Values estimated by a neural network for possibly hypothetical materials (not first-principles results).

Calculations on GaP (001) covered by ScRh with ML-r2SCAN with HSE06 band edges (remark: this method failed a lab check) yield a p-type Schottky barrier height of 1.34 eV.
Calculations on Co₃Zn₇ (P1̄, no. 2) with ML-r2SCAN meta-GGA yield a cohesive energy Ec of 2.42 eV/atom.
Calculations on R-3m NaScO2(0001) on Fd-3m Ge(100) with ML-r2SCAN+rVV10 with HSE06 band edges yield a CBO (NaScO₂ relative to Ge) of 3.84 eV.
With ML-r2SCAN meta-GGA, we obtain for Pd₅Mg₄Y (P4/mmm, no. 123) a visible light transmittance of a 10 nm film of 41.6 %.